Machine-learning estimates, not calculations

Formula	Theory	Remark	Result
NdRhO3 (100) [Pnma]/Ga2Te5 (101) [I4/m] stack	ML-r2SCAN+rVV10	-	work of interfacial separation 1.25 J m-2
MgSb2O6 (001) [P4_2/mnm]/FeF2 (001) [P4_2/mnm] stack	ML-r2SCAN+rVV10	-	work of interfacial separation 2.65 J m-2
V3Si (100) [Pm-3n]/ThTe (110) [Pm-3m] stack	ML-r2SCAN+rVV10	-	work of interfacial separation 2.41 J m-2
Ni3P (110) [I-4]/VTc (111) [Pm-3m] stack	ML-r2SCAN+rVV10	-	work of interfacial separation 4 J m-2
Fm-3m CoSi2(110) on Fd-3m LaPt2(110)	ML-r2SCAN+rVV10	-	work of interfacial separation 3.19 J m-2
Pnma YF3(010) on Pa-3 MgSe2(110)	ML-r2SCAN+rVV10	-	work of interfacial separation 0.65 J m-2
Zn (0001) [P6_3/mmc]/CdTe (111)B [F-43m] stack	ML-r2SCAN+rVV10	this method failed a lab check: work of separation	work of interfacial separation 0.63 J m-2
SiC (100) [F-43m]/CaCl2 (110) [Pnnm] stack	ML-r2SCAN+rVV10	-	work of interfacial separation 1.56 J m-2
CuAl2 (110) [I4/mcm]/Ni3Si (100) [Pm-3m] stack	ML-r2SCAN+rVV10	-	work of interfacial separation 4.73 J m-2
HfSi2 (010) [Cmcm]/Nb3B2 (100) [P4/mbm] stack	ML-r2SCAN+rVV10	-	work of interfacial separation 4.23 J m-2
Cu (110) [Fm-3m]/NdPt2 (110) [Fd-3m] stack	ML-r2SCAN+rVV10	-	work of interfacial separation 3.22 J m-2
AuSn (10-11) [P6_3/mmc]/ThO2 (110) [Fm-3m] stack	ML-r2SCAN+rVV10	this method failed a lab check: work of separation	work of interfacial separation 0.89 J m-2
molybdite-type MoO3 (100)/K (110) interface	ML-r2SCAN+rVV10	this method failed a lab check: a work of adhesion's change between two substrates	work of separation (WoS) 2.19 J m-2
Ag2F (10-10) [P-3m1]/AuSn4 (110) [Ccce] stack	ML-r2SCAN+rVV10	-	work of interfacial separation 1.35 J m-2
NdZn (110) [Pm-3m]/NbIr (101) [P4/mmm] stack	ML-r2SCAN+rVV10	-	work of interfacial separation 3.11 J m-2
CuS (0001) [P6_3/mmc]/RbTmO2 (0001) [R-3m] stack	ML-r2SCAN+rVV10	this method failed a lab check: work of separation	work of interfacial separation 0.64 J m-2
Ti2C (111) [Fd-3m]/CaTe (100) [Fm-3m] stack	ML-r2SCAN+rVV10	this method failed a lab check: work of separation	work of interfacial separation 1.53 J m-2
NiSb (10-10) [P6_3/mmc]/BaS (100) [Fm-3m] stack	ML-r2SCAN+rVV10	this method failed a lab check: work of separation	work of interfacial separation 0.42 J m-2
R-3m PdCoO2(0001) on P63mc CuI(0001)B	ML-r2SCAN+rVV10	this method failed a lab check: work of separation	work of interfacial separation 2.02 J m-2
HfIr3 (100) [Pm-3m]/TiAl3 (001) [I4/mmm] stack	ML-r2SCAN+rVV10	-	work of interfacial separation 6.71 J m-2
In (101) [I4/mmm]/BaS (100) [Fm-3m] stack	ML-r2SCAN+rVV10	this method failed a lab check: work of separation	work of interfacial separation 0.56 J m-2
Co2MnSi (110) [Fm-3m]/Ca3WO6 (010) [P2_1/c] stack	ML-r2SCAN+rVV10	this method failed a lab check: work of separation	work of interfacial separation 1.43 J m-2
Hf5Ge3 (10-10) [P6_3/mcm]/NbAu2 (10-11) [P6/mmm] stack	ML-r2SCAN+rVV10	-	work of interfacial separation 3.89 J m-2
ZrPtGe (001) [Pnma]/CaAg (001) [Cmcm] stack	ML-r2SCAN+rVV10	-	work of interfacial separation 2.26 J m-2